Output of a DFT surrogate for possibly hypothetical materials

- CuAu (101) on an YTaO$_4$ (010) substrate: ML-r²SCAN+rVV10 (remark: this method failed a lab check) interfacial work of adhesion (bounded above by 2γ of the metal) 0.60 J/m^2
- TiN (001) on a CaO (110) substrate: ML-r²SCAN+rVV10 (remark: this method failed a lab check) interfacial work of adhesion (bounded above by 2γ of the metal) 1.32 J/m^2
- Al (111) on a baddeleyite-type ZrO$_2$ (001) substrate: ML-r²SCAN+rVV10 (remark: this method failed a lab check) interfacial work of adhesion (bounded above by 2γ of the metal) 1.32 J/m^2
- Ag (111) on a B-ended HfB$_2$ (0001) substrate: ML-r²SCAN+rVV10 (remark: this method failed a lab check) interfacial work of adhesion (bounded above by 2γ of the metal) 2.47 J/m^2
- Ag (001) on a corundum-type Ga$_2$O$_3$ (0001) substrate: ML-r²SCAN+rVV10 (remark: this method failed a lab check) interfacial work of adhesion (bounded above by 2γ of the metal) 1.08 J/m^2
- Ag (001) on a CoSi (001) substrate: ML-r²SCAN+rVV10 (remark: this method failed a lab check) interfacial work of adhesion (bounded above by 2γ of the metal) 2.19 J/m^2
- Al$_3$Sc (111) on a Ni$_2$Si (210) substrate: ML-r²SCAN+rVV10 (remark: this method failed a lab check) interfacial work of adhesion (bounded above by 2γ of the metal) 3.04 J/m^2
- Pt$_3$Sn (111) on a Ti-ended Ti$_2$SnC (0001) substrate: ML-r²SCAN+rVV10 (remark: this method failed a lab check) interfacial work of adhesion (bounded above by 2γ of the metal) 3.35 J/m^2